Output of a DFT surrogate for known or invented materials:

crystal; functional; remark; work of separation [J/m²]
Fm-3m NbN (100)/Pbca ZnAs (100) stack; ML-r2SCAN+rVV10; this method failed a lab check; 1.09
Pna21 CdP2 (100)/P42/mnm SnO2 (100) stack; ML-r2SCAN+rVV10; this method failed a lab check; 0.78